Surrogate-model predictions

{"compound": "Si", "system": "Re at a substitutional site neighboring O in an interstitial position", "method": "ML-estimated HSE06 hybrid DFT", "remark": "shallow levels aren't counted", "transition level above valence band (+2/+1) [eV]": 0.45}
{"compound": "GaP", "system": "substitutional La on the Ga site neighboring Cl in an interstitial position", "method": "surrogate HSE06 hybrid DFT", "remark": "shallow levels aren't counted", "transition level above valence band (0/-1) [eV]": 1.13}
{"compound": "ZrO2", "space_group": "P42/nmc", "system": "Co migration by the interstitial mechanism, tetragonal, charge +2", "method": "surrogate r2SCAN meta-GGA", "migration barrier [eV]": 1.83}
{"compound": "corundum (Al2O3)", "system": "substitutional As on the Al site neighboring substitutional Mg on the Al site", "method": "surrogate HSE06 hybrid DFT", "remark": "shallow levels aren't counted", "transition level above valence band (+1/-1) [eV]": 4.3}